| formula | space group | functional | maximum shear piezoelectric response d<sub>shear</sub> [pC/N] |
|---|---|---|---|
| BaLiSn<sub>3</sub>N<sub>5</sub> | Pm | ML-r²SCAN | 10.3 |
| BaB2Te4 | Cc | ML-r2SCAN+rVV10 and r2SCAN | 55 |
| Na2Fe3O8 | P1 | ML-r2SCAN+U and HSE06 | 18.6 |
| Ca<sub>3</sub>Ga<sub>3</sub>SbSi<sub>2</sub>O<sub>14</sub> | P321 | ML-r²SCAN | 16.3 |
| Ag3Sn2Si3P6 | I-43m | ML-r²SCAN | 1.22 |
| RbZn2(BO3)Cl2 | R32 | ML-r²SCAN | 6.5 |
| Ag4ZnSi2Se7 | Cc | ML-r²SCAN | 16.7 |
| SrHgGeSe<sub>4</sub> | Ama2 | ML-r2SCAN+rVV10 and r2SCAN | 9.5 |
| NiW2F10 | Cc | ML-r2SCAN+U+rVV10 and HSE06 | 3.12 |
| BiMg2ScO6 | R3 | ML-r²SCAN | 3.4 |
| MgZn<sub>3</sub>S<sub>4</sub> | Pmn2<sub>1</sub> | ML-r²SCAN | 6.2 |
| Ag<sub>2</sub>Al<sub>2</sub>SeS<sub>3</sub> | C2 | ML-r²SCAN | 14.4 |
| Ca8Cu4Si2Se7S7 | Imm2 | ML-r²SCAN | 16.6 |
| SrCa<sub>3</sub>Si<sub>2</sub> | Pmc2<sub>1</sub> | ML-r²SCAN | 10.1 |
| Sr<sub>2</sub>FeTi<sub>2</sub>O<sub>7</sub> | Cc | ML-r2SCAN+U and HSE06 | 44 |
| Cu<sub>2</sub>BaSnS<sub>4</sub> | I-4 | ML-r²SCAN | 14.5 |
| HgZnTe<sub>2</sub> | P-4m2 | ML-r2SCAN+rVV10 and r2SCAN | 4.3 |
| RhOF | P3m1 | ML-r2SCAN+rVV10 and r2SCAN | 9.0 |
| ZnBe<sub>2</sub>S<sub>3</sub> | Fdd2 | ML-r²SCAN | 1.14 |
| Ca<sub>2</sub>TiSiN<sub>4</sub> | I-4 | ML-r²SCAN | 70 |
| Y<sub>11</sub>Zr<sub>2</sub>W<sub>3</sub>O<sub>28</sub> | C2 | ML-r2SCAN and HSE06 | 3.5 |
| Sr<sub>3</sub>MoN<sub>4</sub> | Pmn2<sub>1</sub> | ML-r²SCAN | 62 |
| La<sub>3</sub>InTe<sub>6</sub> | R3 | ML-r²SCAN | 16.1 |
| BaMg<sub>2</sub>Al<sub>2</sub>N<sub>4</sub> | Cm | ML-r²SCAN | 2.41 |